These calculated values have been blurred a little, so none is exact.

In the case of MoxW1−xTe2 (x = 0.75)/MgAl2Se4 bilayer (remark: this method failed a lab check: barrier for holes), the valence band offset of MgAl2Se4 with respect to Mo0.75W0.25Te2 from approximate r2SCAN+rVV10 with HSE06 band edges is about -0.20 eV.
Modelling PtSeTe/MoxW1−xSe2 (x = 0.75) bilayer (remark: this method failed a lab check: barrier for holes) with approximate r2SCAN+rVV10 with HSE06 band edges, one finds that the valence band offset of Mo0.75W0.25Se2 with respect to PtSeTe is -0.80 eV.
System: MgAl2S4 on Mo0.5W0.5S2 (remark: this method failed a lab check: barrier for holes); functional: approximate r2SCAN+rVV10 with HSE06 band edges; valence band offset of Mo0.5W0.5S2 with respect to MgAl2S4: -0.3 eV.
Q: What is the approximate r2SCAN+rVV10 with HSE06 band edges valence band offset of WTeS with respect to WSeTe for WSeTe/WTeS bilayer (remark: this method failed a lab check: barrier for holes)? A: -1.27 eV.
This section concerns TiNBr/MoS2 bilayer (remark: this method failed a lab check: barrier for holes), whose valence band offset of MoS2 with respect to TiNBr in approximate r2SCAN+rVV10 with HSE06 band edges is about 0.85 eV.
The approximate r2SCAN+rVV10 with HSE06 band edges valence band offset of SiH with respect to phosphorene for phosphorene on SiH (remark: this method failed a lab check: barrier for holes) is about -0.37 eV.
If you need the valence band offset of PtTeS with respect to PbI2 for PbI2/PtTeS bilayer (remark: this method failed a lab check: barrier for holes), approximate r2SCAN+rVV10 with HSE06 band edges gives about 0.2 eV.
The value we adopt for the approximate r2SCAN+rVV10 with HSE06 band edges valence band offset of HfNCl with respect to In2Se3-oct of In2Se3-oct/HfNCl bilayer (remark: this method failed a lab check: barrier for holes) is about -0.53 eV.
